Crystal & Space group & Case & Theory & Remark & Result \\
\hline
ScIn3O3 & R-3 & - & ML-HSE06 hybrid DFT & - & ΔEf -1.75 eV/atom \\
Hf0.42Al0.29Ti0.29O1.86 glass & - & - & ML-r²SCAN+rVV10 & a learned potential made the glass & Young modulus 144 GPa \\
Sb2(SO4)3 & #14 & N_{O} defect & ML-r²SCAN with HSE06 band edges & further charges may be stable & ε(0/-) − Ev 1.36 eV \\
Pt(001) on YF3(001) (β-YF3 structure) & - & - & ML-r²SCAN+rVV10 & this method failed a lab check & interface separation energy 0.71 J/m^2 \\
BaO2(110)/Cu3VS4(100) stack & - & - & ML-r²SCAN+rVV10 & this method failed a lab check & work of separation per unit area 0.88 J/m^2 \\
Sc2TlGe9Te12S2 & #139 & - & ML-HSE06 hybrid DFT & - & predicted band gap Eg 0.00 eV \\
Ca2HfO4 & #55 & C_{O} defect, in the growth that favours it most & ML-r²SCAN with HSE06 band edges & further charges may be stable & formation energy for EF in the middle of the band gap 3.66 eV \\
V3U5 & #105 & - & ML-r2SCAN meta-GGA & - & shear modulus 75 GPa \\